monolayer h-BN supported on Ir(111) / ML-r²SCAN+rVV10 with HSE06 band edges (remark: this method failed a lab check) / Schottky barrier Φ_n: 3.76 eV
Cu2LiGeSe4 (No. 121) / ML-r2SCAN meta-GGA / modulus of rigidity (G): 17.4 GPa